Estimates, from a fitted model

ML-estimated bandgap [eV]
AlF$_{2.62}$O$_{0.245}$S$_{0.245}$H$_{0.49}$ (R$\bar{3}$c) = 7.19
Rb$_{2}$Cs$_{2}$MnTe$_{6}$Hg$_{3}$ = 1.51
Rb$_{0.2}$Cs$_{0.8}$NbSe$_{2}$O$_{7}$ = 3.99
Li3In3Si2Te6O22 = 4.29
BAs$_{0.6}$P$_{0.4}$ = 1.88
La$_{3}$Ga$_{5}$O$_{12}$ = 4.25
K$_{3}$Ta$_{9}$(TeO$_{8}$)$_{4}$ = 3.85
Co$_{0.27}$Ni$_{0.73}$TiO$_{3}$ = 2.29
Li$_{3}$B$_{6}$ClO$_{10}$ = 7.47
Pb0.94Cu0.06SeO3 = 3.05
Y$_{4}$GaSbO$_{9}$ = 4.02
PrSmO3 (Pnma) = 4.84
In0.25Ga0.7As0.3P0.75 = 1.96
BiCaCuInO$_{5}$ = 1.73
Pb$_{2}$SCl$_{2}$ = 2.39
Pr$_{1.6}$Gd$_{0.4}$B$_{2}$MoO$_{9}$ = 3.44
Pt$_{0.2}$Sn$_{0.8}$Se$_{2}$ (P$\bar{3}$m1) = 0.99
CsIn$_{0.73}$W$_{1.27}$O$_{6}$ = 4.41
BaAg$_{0.6}$Au$_{1.4}$S$_{2}$ = 2.46
K$_{2}$Ga$_{3}$Li$_{0.75}$Cu$_{0.25}$Se$_{6}$ = 2.08
RbPrMgTe3 = 2.08
Sr$_{2}$Ho$_{2}$BeP$_{4}$ = 1.19
K$_{3.9}$Li$_{0.1}$HgTe$_{4}$HO$_{0.5}$ = 1.31
Ag1.5Ba6Sn5.5S16 = 1.90